Crystal  Symmetry  System  Theory  Remark  Result
Rb4ZnSnSb2Te2  Pccm, no. 49  temperature: 300  ML-r²SCAN  -  mean lattice thermal conductivity with one isotope of each element at 300 K by the Boltzmann equation in r2SCAN 0.70 W/(m K)
crystalline tantalum nitride–zirconia interface, with 7 interfacial O atoms per nm²  -  -  ML-r²SCAN  a learned potential made the glass  unrelaxed work of separation 3.88 J/m²